Estimated by a model fitted to DFT

Task: estimate the ML-r2SCAN+rVV10 result for Cu3Au (110) on a LaRh2 (110) substrate.
Answer: work of separation (WoS) 3.5 J/m2

Task: estimate the ML-r2SCAN+rVV10 result for NiSb2 (010) on a Sr2Sn (100) substrate (remark: this method failed a lab check: work of separation).
Answer: work of separation (WoS) 1.5 J/m2

Task: estimate the ML-r2SCAN+rVV10 result for NiSi (111) on a Hf2N2S (0001) substrate (remark: this method failed a lab check: work of separation).
Answer: work of separation (WoS) 2 J/m2

Q: What does ML-r2SCAN+rVV10 give for Pm-3m YPt3(110) on P4/nmm BiOBr(001) (remark: this method failed a lab check: work of separation)?
A: The work of separation (WoS) is 0.9 J/m2.

Q: What does ML-r2SCAN+rVV10 give for YAg (110) on a RuIn3 (101) substrate (remark: this method failed a lab check: work of separation)?
A: The work of separation (WoS) is 2.3 J/m2.

Task: estimate the ML-r2SCAN+rVV10 result for IrO2 (100) on a HgCdO2 (11-1) substrate (remark: this method failed a lab check: work of separation).
Answer: work of separation (WoS) 1.4 J/m2

Q: What does ML-r2SCAN+rVV10 give for TiGa3 (001) on a ScPt (110) substrate?
A: The work of separation (WoS) is 2.7 J/m2.

Q: What does ML-r2SCAN+rVV10 give for CrB4 (001) on an InSe (0001) (P6_3/mmc) substrate (remark: this method failed a lab check: work of separation)?
A: The work of separation (WoS) is 0.8 J/m2.

Q: What does ML-r2SCAN+rVV10 give for P4/nmm LiOH(001) on Cmc21 Rb2Se3(010)?
A: The work of separation (WoS) is 0.3 J/m2.

Task: estimate the ML-r2SCAN+rVV10 result for CaPtO3 (010) on a cubic CdSe (110) substrate.
Answer: work of separation (WoS) 1.3 J/m2

Task: estimate the ML-r2SCAN+rVV10 result for hexagonal Co (10-11) on a tetragonal YSi2 (101) substrate.
Answer: work of separation (WoS) 3.7 J/m2

Task: estimate the ML-r2SCAN+rVV10 result for KSmS2 (10-14) on an AuBr (001) substrate.
Answer: work of separation (WoS) 0.3 J/m2

Q: What does ML-r2SCAN+rVV10 give for Bi (0001) on a PbTe (111) substrate (remark: this method failed a lab check: work of separation)?
A: The work of separation (WoS) is 0.4 J/m2.

Task: estimate the ML-r2SCAN+rVV10 result for GaAs (111)A on a BaMg2As2 (0001) substrate.
Answer: work of separation (WoS) 1 J/m2

Task: estimate the ML-r2SCAN+rVV10 result for YCu5 (0001) on a NbAs (001) substrate.
Answer: work of separation (WoS) 3.4 J/m2

Task: estimate the ML-r2SCAN+rVV10 result for TaB2 (10-12) on a GdVO4 (100) substrate (remark: this method failed a lab check: work of separation).
Answer: work of separation (WoS) 1.8 J/m2

Task: estimate the ML-r2SCAN+rVV10 result for P-3m1 HfS2(0001) on P21/c PrCuS2(001).
Answer: work of separation (WoS) 0.3 J/m2

Q: What does ML-r2SCAN+rVV10 give for Fm-3m Ir(100) on Fd-3m Si(110) (remark: this method failed a lab check: work of separation)?
A: The work of separation (WoS) is 5.9 J/m2.

Task: estimate the ML-r2SCAN+rVV10 result for RuB2 (001) on an Ac (111) substrate.
Answer: work of separation (WoS) 3.2 J/m2

Q: What does ML-r2SCAN+rVV10 give for PbTi3O7 (001) on an YOF (0001) substrate?
A: The work of separation (WoS) is 1.2 J/m2.

Q: What does ML-r2SCAN+rVV10 give for BaAu2P4 (001) on a Cu3TaSe4 (110) substrate?
A: The work of separation (WoS) is 0.9 J/m2.

Task: estimate the ML-r2SCAN+rVV10 result for PrB6 (111) on a Li (100) substrate.
Answer: work of separation (WoS) 1.6 J/m2

Q: What does ML-r2SCAN+rVV10 give for ilmenite-type CaSnO3 (10-14) on an AlGaAs2 (100) [zincblende (110)] substrate?
A: The work of separation (WoS) is 1.8 J/m2.

Q: What does ML-r2SCAN+rVV10 give for Cr5B3 (112) on a hexagonal La (0001) substrate?
A: The work of separation (WoS) is 3.4 J/m2.